These calculated values have been blurred a little, so none is exact

At the approximate HSE06 level, a defect pair of C incorporated on the Si sublattice and an interstitial H atom (C_Si–H_i) in α-quartz SiO2 shows an E_b (C_Si^{0} + H_i^{-} -> (C_Si–H_i)^{-}, energy released on pairing) of 0.96 eV.